Rough figures, taken from calculations and perturbed at random.

If approximate dielectric-dependent hybrid+SOC is used for β-Al1.25In0.25Ga0.5O3/β-In0.25Ga1.75O3 on β-AlIn0.25Ga0.75O3(−201) (remark: this method failed a lab check: barrier for holes), the resulting valence band offset ΔEv (positive if lower in the second layer) is -0.3 eV.
Result for the interface of InAs with Al0.6875Ga0.3125P0.1875Sb0.8125, pseudomorphic on InAs(001), approximate HSE06+SOC level, valence band offset ΔEv (positive if lower in the second layer): -0.2 eV.
With approximate HSE06+SOC, the valence band offset ΔEv (positive if lower in the second layer) for the interface of AlxGa1−xN (x = 0.125) with AlxGa1−xN (x = 0.5625), pseudomorphic on Al0.125Ga0.875N(0001) (remark: this method failed a lab check: barrier for holes) is 0.2 eV.
Note on the interface of AlAs1−xPx (x = 0.1875) with GaAs, pseudomorphic on GaAs(110): valence band offset ΔEv (positive if lower in the second layer) with approximate HSE06+SOC is about -0.63 eV.
Modelling the interface of ZnS0.5625Se0.125Te0.3125 with ZnSe, pseudomorphic on GaAs(001) with approximate HSE06+SOC, one finds that the valence band offset ΔEv (positive if lower in the second layer) is about 0.5 eV.
